# Output of a DFT surrogate for materials that may not exist

crystal & symmetry & functional & remark & top zone-centre optical mode [cm-1] \\
\hline
Cs$_2$PtMnO$_4$ & Cmc2$_1$ & ML-r2SCAN+U & without LO-TO splitting & 708 \\
La$_3$YSc$_4$O$_{12}$ & P1 & ML-r2SCAN+U & without LO-TO splitting & 670 \\
tricalcium aluminate & R-3 & ML-PBE0 & without LO-TO splitting & 901 \\
In$_{24}$V$_7$PO$_{56}$ & Fmm2 & ML-HSE06 & without LO-TO splitting & 940 \\
Ni$_2$HgGeSe$_3$S & Cm & ML-r2SCAN & without LO-TO splitting & 348 \\
ordered Mg$_{0.75}$Zn$_{0.25}$O & Pmmm & ML-r2SCAN+rVV10 & without LO-TO splitting & 590 \\
Mg$_6$Pd$_{16}$As$_7$ & Fm-3m & ML-r2SCAN & without LO-TO splitting & 271 \\
bismuth platinate & Fd-3m & ML-r2SCANh & without LO-TO splitting & 676 \\
Rb$_3$BP$_2$ & C2/c & ML-r2SCAN+rVV10 & without LO-TO splitting & 1151 \\
Sc$_8$Te & P-62m & ML-r2SCAN & without LO-TO splitting & 241 \\
triclinic Ca₄Al₃CoSiBO₁₄ & P1 & ML-r2SCAN+U & without LO-TO splitting & 1111 \\
Mg$_3$TeSe$_2$ & C2/c & ML-r2SCANh & without LO-TO splitting & 284 \\
Ba$_2$Sm$_2$Fe$_4$O$_{11}$ & Cmmm & ML-r2SCAN+U+rVV10 & without LO-TO splitting & 708 \\
LiMn(SO$_4$)F & P-1 & ML-r2SCAN+U & without LO-TO splitting & 1180 \\
SrHfGeO$_5$ & C2/c & ML-r2SCAN & without LO-TO splitting & 862 \\
CsAl$_3$Cu$_2$Se$_2$S$_4$ & C2 & ML-r2SCAN+rVV10 & without LO-TO splitting & 465 \\